ML estimates for possibly hypothetical materials:

Formula, Space group, Theory, C33 [GPa]
Sr2Ca12LaSn2Rh, P-62m, ML-r2SCAN, 41
Dy3MgTlZn3Pd5, P3m1, ML-r2SCAN, 121
Mg4Ge3Al, Pmmm, ML-r2SCAN, 98
SrHo2PtO5, P4/mbm, ML-r2SCAN, 299
Y8Zn2In, C2/m, ML-r2SCAN, 83
Ba4Ti4Cr2O15, R3m, ML-r2SCAN+U, 307
CaTePt2, P4/mmm, ML-r2SCAN, 141
TiFe3B2, P6/mmm, ML-r2SCAN, 349
Ba4PtSn3, R3m, ML-r2SCAN, 46
BaAg4Sb2, R-3m, ML-r2SCAN, 98
Ta4MnSi, P4/mcc, ML-r2SCAN, 370
Ti2AuPt3, Imm2, ML-r2SCAN, 327